Sr3MgO (Pm-3m)
functional: ML-r2SCAN meta-GGA
Drude plasma frequency: 3.0 eV

GaAgSr3 (Cmcm)
functional: ML-r2SCAN+rVV10
Drude plasma frequency: 2.9 eV

Ta40CaSr7 (R-3m)
functional: ML-r2SCAN meta-GGA
Drude plasma frequency: 2.3 eV

Nb4YN6 (P4/nbm)
functional: ML-r2SCAN meta-GGA
Drude plasma frequency: 3.9 eV

Pt5Pd2Ga3La10 (Immm)
functional: ML-r2SCAN meta-GGA
Drude plasma frequency: 2.4 eV

Ru5GaHf10Y8 (P6/mmm)
functional: ML-r2SCAN meta-GGA
Drude plasma frequency: 1.9 eV

ZrScSr2O6 (P21)
functional: ML-r2SCAN meta-GGA
Drude plasma frequency: 1.1 eV

VCo5Al4 (P4/mmm)
functional: ML-r2SCAN meta-GGA
Drude plasma frequency: 3.2 eV

SnGa4Pd3La2 (P-4m2)
functional: ML-r2SCAN meta-GGA
Drude plasma frequency: 4.2 eV

AlAu4S4 (C2/m)
functional: ML-r2SCAN meta-GGA
Drude plasma frequency: 2.5 eV

Pd42Cu6Ga3Ti2Sc6 (P-42m)
functional: ML-r2SCAN meta-GGA
Drude plasma frequency: 3.2 eV

InCo2Ti3 (P4/mmm)
functional: ML-r2SCAN meta-GGA
Drude plasma frequency: 2.8 eV